Properties predicted by machine learning for known or invented materials:

hexagonal Bi$_{3}$OTe$_{3}$ (P6$_{3}$/m, no. 176)
functional: ML-r2SCAN+rVV10
formation energy per atom: -0.38 eV atom⁻¹

monoclinic Y$_{5}$Zn$_{2}$Sn (C2, no. 5)
functional: ML-r2SCAN
formation energy per atom: -0.44 eV atom⁻¹

Mg2Pd5 (C2/c)
functional: ML-r2SCAN
formation energy per atom: -0.50 eV atom⁻¹

orthorhombic YPd$_{5}$Al$_{7}$ (Imm2, no. 44)
functional: ML-r2SCAN
formation energy per atom: -0.83 eV atom⁻¹

monoclinic Bi$_{4}$O$_{5}$S (Cm, no. 8)
functional: ML-vdW-DF-cx
formation energy per atom: -1.11 eV atom⁻¹

monoclinic Au$_{2}$SnTe (P2$_{1}$/m, no. 11)
functional: ML-r2SCAN+rVV10
formation energy per atom: -0.08 eV atom⁻¹

tetragonal Mn$_{6}$In$_{2}$Rh$_{3}$ (I$\bar{4}$2d, no. 122)
functional: ML-r2SCAN+rVV10
formation energy per atom: -0.30 eV atom⁻¹

tetragonal Y$_{8}$Nb$_{4}$B$_{8}$RuW$_{3}$ (P4$_{2}$/mcm, no. 132)
functional: ML-PBEsol
formation energy per atom: -0.35 eV atom⁻¹